Estimates from a network trained on simulations for known or invented materials (not calculations).

When Pm-3m ScPt(110) on Pnma TcP3(100) is calculated with ML-r²SCAN+rVV10 (remark: this method failed a lab check), the work of separation is 2.49 J/m².
We ran ML-DFT-HSE06 on amorphous 31.2Sc2O3–21.6Y2O3–40SiO2–7.2Al2O3 (mol%) (remark: a learned potential made the glass) and found that its estimated gap with tail states is 5.45 eV.
When YNi11Si in C2/m, no. 12 is calculated with ML-DFT-r2SCAN, the shear modulus is 82 GPa.
When Vac(W)[0] in V2W2O11 in Pbam, no. 55 (W-rich growth conditions) is calculated with ML-DFT-r2SCAN, the defect formation energy is 13.12 eV.
We ran ML-r²SCAN+rVV10 with HSE06 band edges on P63mc CdS(10-10) on F-43m GaN(110) and found that its valence offset (film less substrate) is 0.20 eV.
We ran ML-DFT-r2SCAN on Mg2CdAs2 in I-42m, no. 121 and found that its estimated band gap is 1.09 eV.
We ran ML-r²SCAN+rVV10 with HSE06 band edges on P-3m1 TiS2(0001) on P3121 SnO2(10-10) and found that its valence offset (film less substrate) is 2.69 eV.
When Lu3Nb/a-HfO2 is calculated with ML-DFT-r2SCAN (remark: a learned potential made the glass), the unrelaxed work of separation is 4.01 J/m².